These notes report only estimates from a machine-learned model of what the named methods would give, not calculations or measurements. Some random noise has been added.

The predicted association energy (energy released on pairing, with all species neutral) for the Ca-on-Si substitution and interstitial Al on neighbouring sites in Si, using surrogate HSE06, is 2.9 eV.
System: Sb(0001) on Si-ended W5Si3(110) (W5Si3 structure) with a sheet density of 7.5e14 Cl atoms per cm² between them (remark: not checked against measurements); functional: surrogate r2SCAN; separation energy per unit area (after relaxation, impurity kept on the side that minimizes the energy): about 0.12 J/m².
The defect-pair binding energy (all species neutral, positive for attraction) obtained with surrogate HSE06 for the nearest-neighbour pair of Na at an interstitial site and substitutional vanadium on the Hf site in monoclinic HfO2 is 1.8 eV.
With the surrogate r2SCAN functional, the separation energy per unit area (after relaxation, impurity kept on the side that minimizes the energy) for Pt(001) deposited over 1/2 ML of B on Si2N2O(110) (sinoite structure) (remark: not checked against measurements) works out to 1.9 J/m2.
Estimated interfacial dopant segregation energy for F at an interstitial site at the interface of VNi2 on Ge(001) (remark: an idealized interface) (surrogate r2SCAN): about -0.7 eV.
Q: What is the surrogate r2SCAN impurity-modified work of separation for the Sn(100)/Ti-ended Mn5Si3-type Ti5Si3(0001) interface with B impurities at 2.8e14 cm⁻² (remark: not checked against measurements)? A: about 1.9 J/m2.
What does surrogate r2SCAN give for the interfacial segregation energy of P on a host lattice site in the interfacial region of Rh/SiGe(001) (remark: an idealized interface)? -1.2 eV.
In the surrogate r2SCAN+rVV10 description of an interface holding 5.4e14 Si atoms per square centimetre between Cu(111) and YF3(010) (β-YF3 structure) (remark: this method failed a lab check: a work of adhesion's change between two substrates), the work of separation is 0.3 J/m2.
For reference, the surrogate r2SCAN relaxed work of separation (impurity left on the energetically preferred surface) for a film of Be(0001) on B-ended TaB2(0001) (aluminium diboride structure) with H impurities at 6.9e14 cm⁻² at the interface (remark: not checked against measurements) is 0.5 J/m².
